crystal, symmetry, method, RMS Fermi velocity [×10⁵ m/s]
Nb4In2SbPt6, P63mc, ML-DFT (r2SCAN), 2.39